ML estimates (not calculations):

AlLiNa2Sb2 (Ibam) by ML-r2SCAN+rVV10 -> electron effective mass 0.55 mₑ
LaTeO3F (P21/m) by ML-r2SCAN meta-GGA -> electron effective mass 1.58 mₑ
GaY2LaO6 (Cc) by ML-r2SCAN meta-GGA -> electron effective mass 0.57 mₑ
La3Ag3Sb4 (I-43d) by ML-r2SCAN+rVV10 -> electron effective mass 0.33 mₑ
C11H13TeN4Cl (P1) by ML-r2SCAN+rVV10 -> electron effective mass 5.0 mₑ
C13H14N2O5S (P-1) by ML-r2SCAN+rVV10 -> electron effective mass 7.3 mₑ
C9H10ErNO9 (P-1) by ML-r2SCAN+rVV10 -> electron effective mass 7.5 mₑ
Ra4P2S (I-42d) by ML-r2SCAN meta-GGA -> electron effective mass 0.41 mₑ
Ru2Rb4OCl10 (Pbca) by ML-r2SCAN+rVV10 -> electron effective mass 35 mₑ
BaMn3O6 (Cc) by ML-r2SCAN+U -> electron effective mass 5.3 mₑ
LiGaMo2O8 (P-1) by ML-r2SCAN+rVV10 -> electron effective mass 7.5 mₑ
UAc2Sr3N6 (C2/m) by ML-r2SCAN meta-GGA -> electron effective mass 2.47 mₑ
AgPdCrO4 (Imma) by ML-r2SCAN+U -> electron effective mass 0.89 mₑ
CaH2 (Pnma) by ML-r2SCAN meta-GGA -> electron effective mass 0.73 mₑ
ScRb3Se3 (C2/m) by ML-r2SCAN+rVV10 -> electron effective mass 1.70 mₑ
Hg2Cd3Lu5Cs5Se9O6 (P2) by ML-r2SCAN+rVV10 -> electron effective mass 0.35 mₑ
Zn2Y2Se5 (P21/c) by ML-r2SCAN+rVV10 -> electron effective mass 0.62 mₑ
RbTi2P3O10F4 (P2/c) by ML-r2SCAN meta-GGA -> electron effective mass 9.2 mₑ
Zr8PoO8Se7 (R3) by ML-r2SCAN meta-GGA -> electron effective mass 1.43 mₑ
Zn6Y10As2P2O31 (Pca21) by ML-r2SCAN meta-GGA -> electron effective mass 0.61 mₑ
ZrNp2K2S6 (C2/m) by ML-r2SCAN+rVV10 -> electron effective mass 0.62 mₑ
TiRb6O6 (R-3) by ML-r2SCAN meta-GGA -> electron effective mass 1.57 mₑ
ClAg2PO4 (Pmn21) by ML-r2SCAN, without spin-orbit coupling, over all directions -> electron effective mass 0.58 mₑ
NaScSe2 (R3m) by ML-HSE06+SOC -> electron effective mass 0.73 mₑ
K3EuGe3O10H2 (Pnma) by ML-r2SCAN meta-GGA -> electron effective mass 25.8 mₑ
KBGeSe4 (P21) by ML-r2SCAN+rVV10 -> electron effective mass 0.97 mₑ
LiSi6N4 (Cc) by ML-r2SCAN meta-GGA -> electron effective mass 0.73 mₑ
Gd7ScMo12O48 (Cm) by ML-r2SCAN meta-GGA -> electron effective mass 3.6 mₑ
HgCaSe2 (R3m) by ML-r2SCAN, without spin-orbit coupling, over all directions -> electron effective mass 0.134 mₑ
AgMg2AlS4 (Pmn21) by ML-r2SCAN+rVV10 -> electron effective mass 0.268 mₑ
Cu2HgI3Cl (Cm) by ML-r2SCAN+rVV10 -> electron effective mass 0.28 mₑ
Bi2Se2O (Immm) by ML-r2SCAN+rVV10 -> electron effective mass 0.191 mₑ